Estimates from a network trained on simulations for possibly hypothetical materials (not simulated directly)

Calculations on Sr3Al15Zn2Ga4 in P4_2/m, tetragonal with ML-r2SCAN yield a bulk-to-shear modulus ratio of 2.23.

With ML-r2SCAN, we obtain for FeBeYZn in I-4m2 a bulk-to-shear modulus ratio of 2.08.

Calculations on U2O(AsO4)2 in Cmce with ML-r²SCAN+U yield a bulk-to-shear modulus ratio of 2.82.

With ML-r²SCAN+rVV10, we obtain for Si3S4 in R-3m, rhombohedral a bulk-to-shear modulus ratio of 1.82.